Surrogate-model predictions for materials that may not exist (not calculations)

Formula	Space group	Case	Theory	Result
orthorhombic CuPtO4 (100) surface	Cmcm	-	ML-r2SCAN+U+rVV10	surface energy per unit area 0.99 J m-2
orthorhombic Mg3Ge4	Immm	neutral vacancy on the Mg sublattice, at the Mg-rich extreme	ML-r²SCAN	defect formation energy 0.69 eV
NbPt2 on BeTe(001)	-	-	ML-r²SCAN	specific interface energy γi 1.21 J m-2
hexagonal GaZr4N3 (10-10) surface	P63/mmc	-	ML-r²SCAN	surface energy per unit area 1.78 J m-2